This document contains no calculations or measurements, only machine-learned estimates of what each named method would give. Some random noise has been added.

With exchange and correlation described by ML-estimated DFT (r2SCAN), the segregation energy (best interface site versus semiconductor bulk, negative values favour pile-up) for an interstitial Al atom located at the Ge (001)/ScRu boundary (remark: an idealized interface) is -2.7 eV.
At the ML-estimated DFT (r2SCAN) level, the bulk-to-interface transfer energy (dopant energy at the best interface site minus that in the semiconductor) for As occupying one Si site at the interface of SiGe (110) with an overlayer of YSi (remark: an idealized interface) is -0.5 eV.
If ML-estimated DFT (r2SCAN) is used for MoN (101̄1) (δ-MoN type) covered first with 0.17 ML of Mg and then with Rh (001) (remark: not checked against measurements), the resulting relaxed separation energy per unit area is about 2.9 J/m².
For the pairing energy (neutral pair from neutral constituents, energy released on pairing) of vanadium in an interstitial position adjacent to Si incorporated on the Al sublattice in aluminum nitride, ML-estimated hybrid DFT (HSE06) yields about 0.7 eV.
With the ML-estimated DFT (r2SCAN) functional, the energy of segregation (dopant at the optimal interface site minus dopant in the semiconductor) for the Al-on-Ge substitution sitting between the ScB₁₂ film and the Ge (110) surface (remark: an idealized interface) works out to -0.4 eV.
